a-Sb0.41Te0.19Se0.4 by ML-r2SCAN+D3 (remark: a learned potential made the glass) → predicted band gap excluding tail states 1.26 eV
amorphous silicon aluminum tantalum oxynitride (Al/(Si+Al+Ta) = 0.19, Ta/(Si+Al+Ta) = 0.12, N/(N+O) = 0.38) by ML-r2SCAN (remark: a learned potential made the glass) → predicted band gap including tail states 2.63 eV
a-Ga0.44S0.56 by ML-r2SCAN+D3 (remark: a learned potential made the glass) → predicted band gap excluding tail states 2.47 eV
amorphous magnesium silicon lanthanum oxynitride (Si/(Mg+Si+La) = 0.29, La/(Mg+Si+La) = 0.05, N/(N+O) = 0.08) by ML-HSE06 (remark: a learned potential made the glass) → predicted band gap including tail states 4.41 eV